Values estimated by a neural network for materials that may not exist (not first-principles results)

formula, symmetry, case, theory, remark, result
ordered Ga0.75Al0.25N, No. 8, Ag on the Al site (AgAl), "an ML model of the study of a defect (r2SCAN, against HSE06's band edges, with one trapped carrier's self-interaction removed)", further charges may be stable, "E_form (mid-gap Fermi level, growth conditions favoring the defect) 5.61 eV"
Ca3Ga4O9, No. 35, interstitial H (H(i)), "an ML model of the study of a defect (r2SCAN, against HSE06's band edges, with one trapped carrier's self-interaction removed)", further charges may be stable, "E_form (mid-gap Fermi level, growth conditions favoring the defect) 0.03 eV"
BaMg5As4, No. 164, "C on the As site (CAs), in the growth that favours it most", ML-r2SCAN with HSE06 band edges, further charges may be stable, defect formation energy E^f for a mid-gap Fermi level 1.86 eV
La3O3S, No. 148, "interstitial La (La(i)), in the growth that favours it most", ML-r2SCAN with HSE06 band edges, further charges may be stable, defect formation energy E^f for a mid-gap Fermi level 3.20 eV
Ba6SrZr(BO3)6, No. 148, "Mn on the Zr site (MnZr), in the growth that favours it most", ML-r2SCAN with HSE06 band edges, further charges may be stable, defect formation energy E^f for a mid-gap Fermi level -0.62 eV
SiC, R3m, "interstitial H, in the growth that favours it most", ML-r2SCAN with HSE06 band edges, further charges may be stable, defect formation energy E^f for a mid-gap Fermi level 2.79 eV
Rb4Au2BiP, Amm2, "S on Rb's site, in the growth that favours it most", ML-r2SCAN+rVV10 with HSE06 band edges, further charges may be stable, defect formation energy E^f for a mid-gap Fermi level 2.12 eV
ordered K0.5Rb0.5ZnInSe3, No. 63, "In on the K site (InK), in the growth that favours it most", ML-r2SCAN with HSE06 band edges, further charges may be stable, defect formation energy E^f for a mid-gap Fermi level 0.83 eV
Nb2S9, P-1, "N on S's site, in the growth that favours it most", ML-r2SCAN+rVV10 with HSE06 band edges, further charges may be stable, defect formation energy E^f for a mid-gap Fermi level 2.33 eV
ZnSiAsP, No. 9, "Hg on the Zn site (HgZn), in the growth that favours it most", ML-r2SCAN with HSE06 band edges, further charges may be stable, defect formation energy E^f for a mid-gap Fermi level 0.30 eV
AcVO4, No. 14, C on the O site (C(O)), "an ML model of the study of a defect (r2SCAN, against HSE06's band edges)", further charges may be stable, "E_form (mid-gap Fermi level, growth conditions favoring the defect) 3.53 eV"
Y3AlP4, No. 160, "interstitial H (H(i)), in the growth that favours it most", ML-r2SCAN with HSE06 band edges, further charges may be stable, defect formation energy E^f for a mid-gap Fermi level 0.51 eV
SrSi7As10, No. 1, "Sr-site vacancy (VSr), in the growth that favours it most", ML-r2SCAN with HSE06 band edges, further charges may be stable, defect formation energy E^f for a mid-gap Fermi level 1.44 eV
stannite-type Cu2CdSnTe4, -, "Li on the Cd site (LiCd), in the growth that favours it most", ML-r2SCAN+rVV10 with HSE06 band edges, further charges may be stable, defect formation energy E^f for a mid-gap Fermi level 0.12 eV
Zn(N3)2, P21/c, Na on Zn's site, "an ML model of the study of a defect (r2SCAN+rVV10, against HSE06's band edges)", further charges may be stable, "E_form (mid-gap Fermi level, growth conditions favoring the defect) 0.12 eV"
Sr4PtTi3O12, P4/mnc, Eu on Sr's site, "an ML model of the study of a defect (r2SCAN, against HSE06's band edges, with one trapped carrier's self-interaction removed)", further charges may be stable, "E_form (mid-gap Fermi level, growth conditions favoring the defect) -0.05 eV"
Nb3Ag9Se4S2O6, No. 35, "W on the Nb site (WNb), in the growth that favours it most", ML-r2SCAN+rVV10 with HSE06 band edges, further charges may be stable, defect formation energy E^f for a mid-gap Fermi level 1.58 eV
yttrium disilicate, No. 14, interstitial Be (Be(i)), "an ML model of the study of a defect (r2SCAN, against HSE06's band edges)", further charges may be stable, "E_form (mid-gap Fermi level, growth conditions favoring the defect) 0.60 eV"
Bi4Se3S3, Pmc21, "interstitial H, in the growth that favours it most", ML-r2SCAN+rVV10 with HSE06 band edges, further charges may be stable, defect formation energy E^f for a mid-gap Fermi level 0.61 eV
ordered CdTe0.75Se0.25, No. 160, "Li on the Cd site (LiCd), in the growth that favours it most", ML-r2SCAN+rVV10 with HSE06 band edges, further charges may be stable, defect formation energy E^f for a mid-gap Fermi level 0.25 eV
palladium sulfide, No. 84, "interstitial H (H(i)), in the growth that favours it most", ML-r2SCAN with HSE06 band edges, further charges may be stable, defect formation energy E^f for a mid-gap Fermi level 0.32 eV
TiO2, I41/amd, N on O's site, "an ML model of the study of a defect (r2SCAN, against HSE06's band edges)", further charges may be stable, "E_form (mid-gap Fermi level, growth conditions favoring the defect) 2.26 eV"
Ac5Sb4F3, No. 2, "S on the F site (SF), in the growth that favours it most", ML-r2SCAN with HSE06 band edges, further charges may be stable, defect formation energy E^f for a mid-gap Fermi level 1.14 eV
BiScO2Se, No. 11, "Sc-site vacancy (VSc), in the growth that favours it most", ML-r2SCAN with HSE06 band edges, further charges may be stable, defect formation energy E^f for a mid-gap Fermi level 1.15 eV
BeSiO3, No. 72, interstitial Br (Br(i)), "an ML model of the study of a defect (r2SCAN, against HSE06's band edges)", further charges may be stable, "E_form (mid-gap Fermi level, growth conditions favoring the defect) 4.19 eV"
AgAl2AsSe2, No. 119, "Ag on the Al site (AgAl), in the growth that favours it most", ML-r2SCAN+rVV10 with HSE06 band edges, further charges may be stable, defect formation energy E^f for a mid-gap Fermi level 1.23 eV
CaGe(PO4)2, No. 12, "Cl on the O site (ClO), in the growth that favours it most", ML-r2SCAN with HSE06 band edges, further charges may be stable, defect formation energy E^f for a mid-gap Fermi level 1.89 eV
lithium thioantimonate, No. 121, "Li on the Sb site (LiSb), in the growth that favours it most", ML-r2SCAN with HSE06 band edges, further charges may be stable, defect formation energy E^f for a mid-gap Fermi level 2.54 eV
gallium oxide, No. 12, Cu on the Ga site (CuGa), "an ML model of the study of a defect (r2SCAN, against HSE06's band edges, with one trapped carrier's self-interaction removed)", further charges may be stable, "E_form (mid-gap Fermi level, growth conditions favoring the defect) 1.06 eV"
BeZnSi2P4, No. 82, "Be on the Zn site (BeZn), in the growth that favours it most", ML-r2SCAN with HSE06 band edges, further charges may be stable, defect formation energy E^f for a mid-gap Fermi level -0.02 eV
ZnCd3Se2S2, P21, "interstitial Zn, in the growth that favours it most", ML-r2SCAN with HSE06 band edges, further charges may be stable, defect formation energy E^f for a mid-gap Fermi level 0.95 eV
Ra2SrWO6, R-3, "interstitial H, in the growth that favours it most", ML-r2SCAN with HSE06 band edges, further charges may be stable, defect formation energy E^f for a mid-gap Fermi level 0.21 eV